Surrogate-model predictions

Formula  Theory  Remark  W_sep [J m-2]
AuSn4(010)/BaNb4O6(001) interface  ML-r²SCAN+rVV10  -  0.78
Pd5B2(100)/SiO2(101) [P4_12_12] interface  ML-r²SCAN+rVV10  this method failed a lab check: work of separation  2.34
Nb(110)/YIr2(110) interface  ML-r²SCAN+rVV10  -  4.75
cubic La(100)/KMgF3(100) interface  ML-r²SCAN+rVV10  this method failed a lab check: work of separation  0.57